Values estimated by a neural network for real and hypothetical materials (not simulated directly)

compound & space group & case & functional & surface energy [J/m^2] \\
\hline
tetragonal Y2IrAl8 (102) surface & No. 123 & - & ML-r2SCAN & 1.42 \\
BaSiSe2S & Pnma & (001) surface & ML-r2SCAN & 0.30 \\
rhombohedral Sc3Pb4 (10-11) surface & No. 148 & - & ML-r2SCAN & 0.71 \\
trigonal PbBPO5 (01-12) surface & No. 152 & - & ML-r2SCAN & 0.56 \\